CoInPd$_2$Ca in P4/nmm by ML-r²SCAN → ε$_2$^inter(1.5 eV) 21.9
BiAuZr$_6$ in Pm$\bar{3}$ by ML-r²SCAN → average acoustic velocity 2.86 km/s
PtSrSi in Pnma by ML-r²SCAN → V/N 21.6 Å³ per atom
AlPt$_2$Pd$_4$Ca in R$\bar{3}$m by ML-r²SCAN → unscreened Drude plasma frequency ħω_p 3.86 eV